Machine-learning estimates, not calculations

Cl on N's site next to interstitial H in wurtzite GaN was studied in ML-HSE06, where its binding energy (positive if they attract) (Cl_N(+2) + H_i(+1) → Cl_N–H_i(+3)) equals -0.79 eV.